# Estimates from a network trained on simulations (not simulated directly)

When a largely disordered Zn/a-HfO₂ stack is calculated with ML-DFT-r2SCAN (remark: a learned potential made the glass), the unrelaxed work of separation is 0.82 J/m2.
We ran ML-DFT-r2SCAN on a crystalline RuW/a-HfO₂ stack (remark: a learned potential made the glass) and found that its unrelaxed work of separation is 2.66 J/m2.